Estimated by a model fitted to DFT

Substitutional As on the O site and substitutional Te on the O site side by side in monoclinic Ga2O3 was studied in estimated HSE06, where its energy released by the reaction As_O(+3) + Te_O(0) → As_O–Te_O(+3) equals 0.95 eV. The Mn interstitial immediately neighbouring substitutional Re on the Ga site in hexagonal GaN was studied in estimated HSE06, where its defect-pair binding energy for Re_Ga(+2) + Mn_i(+2) → Re_Ga–Mn_i(+4) equals -1.59 eV. As on Si's site next to Bi on C's site in 4H-SiC (P63mc) was studied in ML-HSE06, where its binding energy (positive if they attract) (As_Si(+1) + Bi_C(+1) → As_Si–Bi_C(+2)) equals -0.39 eV. Within surrogate HSE06, a single As atom replacing O next to Y on the Zr sublattice in HfZrO4 (Pc) (an ordered alloy) is found to have an association energy for As_O(-1) + Y_Zr(-1) → As_O–Y_Zr(-2) of -0.2 eV. Within ML-estimated HSE06, interstitial silicon beside phosphorus at a silicon site in α-quartz SiO2 (P3221) is found to have a binding energy in the neutral charge state of 2.9 eV. The Sr-on-Zr substitution immediately neighbouring one C atom in place of a host Zr atom in monoclinic ZrO2 was studied in surrogate HSE06, where its complex binding energy for total charge -2 equals 1.11 eV. Within estimated HSE06, a nearest-neighbor pair of interstitial O and a Co interstitial in m-HfO2 is found to have a binding energy (positive if they attract) (Co_i(-1) + O_i(-2) → Co_i–O_i(-3)) of 0.12 eV.